Machine-learning estimates, not calculations

ML-HSE06 predicts that the interstitial Br atom, q = +3 in BN (hexagonal) has a migration enthalpy of 0.7 eV.
ML-predicted HSE06 gives the Lu_Zr-Nb_Zr pair in monoclinic ZrO2 (remark: shallow levels aren't counted) a -1/-2 ionization level above the VBM of 4.63 eV.
ML-HSE06 gives Si on the O sublattice next to a single O vacancy in monoclinic HfO2 a reaction energy gain for Si_O(0) + v_O(+2) → Si_O–v_O(+2) of 1.62 eV.
ML-r2SCAN gives vanadium hopping between interstitial positions in cubic Al$_{5}$Y$_{3}$O$_{12}$ (space group Ia$\bar{3}$d) (garnet, q = +1) a migration barrier of 0.99 eV.